ML estimates for real and hypothetical materials (not calculations)

Ba2CeMnO5 (space group Cmc21) | ML-r2SCAN+U shifted to the HSE06 gap | ideal solar conversion efficiency of a 0.5 micron thick PV cell without phonon-assisted absorption: 7.1 %